Learned estimates of DFT results

ML-r2SCAN run on ZrP2S6 (space group P42/m), (110) surface finished: tensile surface stress averaged over directions = 0.09 N/m
ML-r2SCAN run on Ca9Mg3In9Ir (space group Amm2), (001) surface finished: tensile surface stress averaged over directions = 0.46 N/m
ML-r2SCAN+rVV10 run on C14H16CdFe2O6S(001) slab (space group C2/c) finished: tensile surface stress averaged over directions = 0.04 N/m
ML-r2SCAN run on IrPt(001) slab (space group Cmcm) finished: tensile surface stress averaged over directions = 3.31 N/m